Estimates, from a fitted model

Columns: ML-estimated band gap energy [eV]; ML-estimated polycrystalline bulk modulus [GPa]; ML-estimated volume per atom [Å³/atom]; ML-estimated Debye temperature Θ_D [kelvin]; ML-estimated shear modulus [gigapascals]
Rb3As2I8.7Br0.3 1.94 12.6 42 118 6.7
Na<sub>4</sub>Sr<sub>2</sub>Tl<sub>2</sub>Sn<sub>2</sub>S<sub>9</sub> 2.52 29.7 25 217 16.2
Pmn21 Cd2InAgSe4 1.21 48.9 28 177 14.7
Li<sub>2</sub>Ni<sub>2</sub>S<sub>3</sub>O<sub>12</sub> 4.68 64 10.8 523 41.2
Y<sub>6</sub>MgScOs<sub>2</sub>O<sub>17</sub> 1.43 156 12.3 487 77
R-3m Li<sub>2</sub>Cd(MoO<sub>3</sub>)<sub>2</sub> 1.21 125 10.8 454 60
CsLaSnSe<sub>3.97</sub>Te<sub>0.03</sub> 2.13 18.5 34 150 10.9
AgCdInS<sub>3</sub> 2.03 55 24 202 15.9